amorphous Bi64Fe18Ti18 oxide by ML-r2SCAN (remark: a learned potential made the glass) → static dielectric constant 26.2
amorphous La97Ni3 oxide by ML-r2SCAN (remark: a learned potential made the glass) → static dielectric constant 26.6
amorphous Ge63Fe19P11Al7 oxide by ML-r2SCAN (remark: a learned potential made the glass) → static dielectric constant 6.50
melt-quenched amorphous Ge₁₀Se₂₀S₇₀ (at.%) by ML-r2SCAN (remark: a learned potential made the glass) → static dielectric constant 5.36
Hf₀.₄₅Y₀.₃₁Al₀.₂₄O₀.₇₂N₀.₆₇ glass by ML-r2SCAN (remark: a learned potential made the glass) → static dielectric constant 19.7
melt-quenched amorphous W₀.₇Hf₀.₃O₁.₄₃₅N₀.₈₄₃ by ML-r2SCAN (remark: a learned potential made the glass) → static dielectric constant 17.8
amorphous In72Ga19Ge9 oxide by ML-r2SCAN (remark: a learned potential made the glass) → static dielectric constant 14.8
melt-quenched amorphous (TeO₂)₀.₅₉₁(GeO₂)₀.₂₇₃(Nb₂O₅)₀.₁₁₄(Al₂O₃)₀.₀₂₃ by ML-r2SCAN (remark: a learned potential made the glass) → static dielectric constant 17.6